Surrogate-model predictions

perovskite NdScO₃(100)/hexagonal LiO(101̄2) interface
functional: ML-predicted r2SCAN+rVV10
work of separation: 1.7 J/m²